# Values estimated by a neural network for materials that may not exist (not calculations)

At the ML-DFT (PBEsol) level, Pr2Pt5Cu5 (Pmmm, orthorhombic) shows a bulk modulus of 168 GPa.
At the ML-DFT (r2SCAN) level, the (110) surface of YbNi4Cu (F-43m) shows a specific surface energy of 1.9 J m-2.
According to ML-DFT (r2SCAN), Ba2RaZr3O9 (Cmcm, orthorhombic) has an electronic part of the relative permittivity at the r²SCAN level of 4.5.
At the ML-r²SCAN+rVV10 level, Pb3As2S8 (Pm, monoclinic) shows a bulk modulus of 28 GPa.
At the ML-DFT (r2SCAN) level, the Sn5GaSi (113) surface (P4/mmm, tetragonal) shows a specific surface energy of 0.4 J m-2.
At the ML-r²SCAN+rVV10 level, the zinc diselenide (101) surface (Pnnm, orthorhombic) shows an ionization potential of 5.2 eV.
At the ML-DFT (r2SCAN) level, AlTa3O9 (C2/c, monoclinic) (300 K) shows a lattice thermal conductivity without isotope scattering of 2.5 W m⁻¹ K⁻¹.
At the ML-r²SCAN+U+rVV10 level, Hf4SnPb3O16 (P21/c) shows a predicted bandgap of 1.8 eV.
At the ML-HSE06 with spin–orbit coupling level, AlxGa1−xAs (x = 0.375)/Al0.375Ga0.625As0.625Sb0.375, (001) orientation, at the in-plane lattice constant of InP (remark: this method failed a lab check) shows a valence band offset ΔE_v (positive if lower in the second layer) of -0.2 eV.
At the ML-r²SCAN+rVV10 with HSE06 band edges level, the monolayer MoTe2/NiTe2 interface (remark: this method failed a lab check) shows a Schottky barrier to the conduction band of 0.7 eV.
At the ML-r²SCAN+D4 level, Hf2B2C (R-3m, rhombohedral) shows a shear modulus of 227 GPa.
According to ML-DFT (PBEsol), the Sr2Sc2MoN4 (010) surface (Pma2, orthorhombic) has a specific surface energy of 0.8 J m-2.